Approximate values from a learned model for known or invented materials:

We ran ML-RPBE on the (100) surface of ThNi4Mo (F-43m) and found that its ΔE_S (RPBE) is -2.56 eV.
We ran ML-HSE06 on Mn2Ni3O8 (Pnma, No. 62) and found that its predicted electronic band gap is 1.67 eV.
When As replacing S (AsS) in CuLaSSe (P2_1/c, No. 14) is calculated with ML-r2SCAN with HSE06 band edges (remark: further charges may be stable), the (0/1−) CTL above the VBM is 0.25 eV.
When vacancy-mediated Sn self-diffusion in LiRbS2Sn (C2/m, No. 12) (ion charge: 2, path: the easiest) is calculated with ML-r2SCAN+rVV10 on a learned potential's paths, the E_mig is 0.86 eV.
We ran ML-r2SCAN+rVV10 on B3KMgO6 (C222_1, No. 20) and found that its formation energy is -2.67 eV per atom.
When K2NiMn3O8 (P63/mmc) is calculated with ML-r2SCAN, the predicted electronic band gap is 1.67 eV.
We ran ML-r2SCAN on Ge in dilute solid solution in Mn (P6_3/mmc, No. 194) and found that its ΔH_sol (elemental solute reference) is -0.55 eV.
When a vacancy on the S sublattice (VS) in As2S3 (P-3m1, No. 164) (in the growth that favours it most) is calculated with ML-r2SCAN+rVV10 with HSE06 band edges (remark: further charges may be stable), the defect formation energy with EF halfway between the VBM and CBM is 0.53 eV.
When FeGeO3 (R-3, No. 148) is calculated with ML-r2SCAN+U, with HSE06's ε∞, the static relative permittivity is 11.9.
We ran ML-r2SCAN with HSE06 band edges on Ru replacing Y (RuY) in C6KNa2O15Y (Imma, No. 74) (remark: further charges may be stable) and found that its (0/1−) CTL above the VBM is 3.99 eV.
We ran ML-r2SCAN+rVV10 on the Nb2PdTe6 bilayer (remark: this method failed a lab check) and found that its interfacial work of separation is 0.360 J/m².
We ran ML-HSE06 on Cl replacing Se (ClSe) in Mg2P2Se6 (R-3, No. 148) (remark: further charges may be stable) and found that its (1+/0) CTL above the VBM is 1.16 eV.